Crystal; Theory; Remark; Density (d) [g/cm3]
glassy aluminum titanium silicon tantalum oxide (Al0.63Ti0.16Si0.14Ta0.07O1.72); ML-r²SCAN+rVV10; a learned potential made the glass; 3.64
glassy Y-Mg-O (cation ratio Y:Mg = 89:11); ML-r²SCAN+rVV10; a learned potential made the glass; 4.94
glassy (Si0.55Zr0.45)O2; ML-r²SCAN+rVV10; a learned potential made the glass; 3.58
glassy tellurium niobium tantalum bismuth oxide (Te0.38Nb0.25Ta0.2Bi0.17O2.14); ML-r²SCAN+rVV10; a learned potential made the glass; 6.16